Neural-network predictions for possibly hypothetical materials (not first-principles results).

Calculations on a-Cu–Hf (71 at.% Cu and 29 at.% Hf) with ML-r2SCAN (remark: a learned potential made the glass) yield a gravimetric density of 11.11 g/cm^3.
With ML-r²SCAN+rVV10, we obtain for melt-quenched amorphous Ga–Ge–As–Sb (52 at.% Ga, 7 at.% Ge, 7 at.% As and 34 at.% Sb) (remark: a learned potential made the glass) a gravimetric density of 5.70 g/cm^3.
Calculations on amorphous As12Pd13Se75 with ML-r²SCAN+rVV10 (remark: a learned potential made the glass) yield a gravimetric density of 4.61 g/cm^3.
Calculations on amorphous Al41Si41Hf18 oxynitride with 13% N with ML-r²SCAN+rVV10 (remark: a learned potential made the glass) yield a gravimetric density of 4.15 g/cm^3.